* Y2Zr3O9 (space group Pnma, no. 62): ML-HSE06 ΔH_f -3.61 eV per atom
* Ru2PdAl (space group Fm-3m, no. 225): ML-r2SCANh ΔH_f -0.21 eV per atom